Q: What does ML-r2SCAN+rVV10 on a learned potential's paths give for Cs migration by the vacancy mechanism in CsSmS2 (space group P63/mmc) (charge: 1, path: the easiest)?
A: The migration barrier is 0.57 eV.

Task: estimate the ML-HSE06 on a learned potential's paths result for O vacancy hopping in Ba2NiSO6 (space group Fm-3m, no. 225) (ion charge: -2, path: the easiest).
Answer: migration barrier 0.97 eV

Q: What does ML-HSE06 on a learned potential's paths give for interstitial Hf (Hf_i) diffusion in Hf2Ni2InBi (space group I-42d, no. 122) (ion charge: 3, path: the easiest)?
A: The migration barrier is 1.81 eV.

Q: What does ML-r2SCAN on a learned potential's paths give for Sr vacancy hopping in SrGeN2 (space group Pna2_1, no. 33) (ion charge: 2, path: the easiest)?
A: The migration barrier is 1.02 eV.

Q: What does ML-r2SCAN on a learned potential's paths give for interstitial Ge (Ge_i) diffusion in YRhGe2 (space group P2_1/m, no. 11) (path: the easiest)?
A: The migration barrier is 0.37 eV.

Task: estimate the ML-r2SCAN on a learned potential's paths result for O vacancy hopping in BaPtO3 (space group P6_3cm, no. 185) (ion charge: -2, path: the easiest).
Answer: migration barrier 1.41 eV

Task: estimate the ML-r2SCAN on a learned potential's paths result for Ga vacancy hopping in Sc2IrGa8 (space group P4/mmm, no. 123) (path: the easiest).
Answer: migration barrier 0.53 eV

Q: What does ML-r2SCAN on a learned potential's paths give for O vacancy hopping in Lu2HgO4 (space group P-3m1, no. 164) (ion charge: -2, path: the easiest)?
A: The migration barrier is 0.68 eV.